Machine-learning estimates, not calculations

Formula, Space group, Case, Method, Result
C, -, "Cu_C-V_C pair in the +1 charge state, diamond-cubic", surrogate r2SCAN, diffusion barrier 6.2 eV
CdTe, F-43m, "N(Te) diffusing via V(Te) with charge +1, zinc-blende", surrogate r2SCAN, migration energy 1.5 eV
CaF2, Fm-3m, "Ta migration by the vacancy mechanism, fluorite-type, on Ca's site, paired with a vacancy of Ca, charge 0", estimated HSE06, migration barrier 2.87 eV
ZrO2, -, "Zn_i with charge 0, monoclinic", ML-r2SCAN, activation energy for migration 2.1 eV
Si, Fd-3m, "Be(Si) diffusing via V(Si) in charge state +2, diamond-cubic", ML-estimated HSE06, hopping barrier for long-range diffusion 1.54 eV
bixbyite Sc2O3, -, vacancy-mediated Cl_O (V_O partner) with charge +1, ML-estimated HSE06, rate-limiting migration barrier 3.08 eV
ZnTe, F-43m, "vacancy-mediated S diffusion, zinc-blende, on Te's site, paired with a vacancy of Te, charge 0", estimated HSE06, migration barrier 2.04 eV
GeO2, P3121, "C_i carrying total charge -2, α-quartz", ML-r2SCAN, migration enthalpy 1.95 eV
ZnSe, F-43m, "C in interstitial configuration in charge state 0, zinc-blende", ML-r2SCAN, hopping barrier for long-range diffusion 0.94 eV
YF3, -, "Ni(i)^+1, orthorhombic", ML-predicted r2SCAN, migration energy 1.19 eV
SiC, F-43m, "H hopping via vacancies, 3C, on C's site, paired with a vacancy of C, charge -2", ML-estimated r2SCAN, energy barrier for diffusion (excluding formation) 3.3 eV
GaSb, F-43m, "migration of interstitial ruthenium, zinc-blende, charge 0", estimated HSE06, migration barrier 0.77 eV